Estimates, from a fitted model

# ML-estimated stiffness coefficient C12 [GPa]
LaY3O6 (lanthanum yttrium oxide) = 103
LaCu = 39.4
Ge0.46Mo0.54 = 135
Tb-Co-Al compound TbCoAl (P-62m) = 51
Ho2Pt2O7 (holmium platinum oxide) = 147
HoTa12S3 = 129
In3P3Rh4Se18 = 33.6
EuGe0.096O0.864 = 38.3
Na3Cd4F11 (sodium cadmium fluoride) = 41.2
Ba2NaSrF7 (barium sodium strontium fluoride) = 32.6
Sr(ClO3)2 = 18.0
Sc-Ga-Ag compound ScGa4Ag2 = 61
HoNi2Sn2C (holmium nickel tin carbide) = 89
KGa2CN3 = 42.4
Mn0.98Sr0.02Cr2O4 (manganese strontium chromium oxide) = 161
P-3m1 Sr(HO)2 = 29.0
V0.5Cr0.5 = 115
PbMg0.17Nb0.83O3 (lead magnesium niobium oxide) = 71
RePd = 171
Cs2AgBiF6 (cesium silver bismuth fluoride) = 34.8
Rb5TlO4 (rubidium thallium oxide) = 21.0
Al-Pt compound Al3.5Pt0.5 = 68
LuNi2B2N = 160
RbBaF3 = 22.0
Mg0.99Sn0.01 = 24.7
CsPF6 = 7.3
Sr2Ru0.98Ir0.02O4 (strontium ruthenium iridium oxide) = 103
Bi0.9As0.1F3 = 30.5
Ag-Sn compound Ag0.84Sn0.16 = 81
KDyO2 (potassium dysprosium oxide) = 57
TiSe1.8S0.2 = 30.2
YGaSi2O7 = 104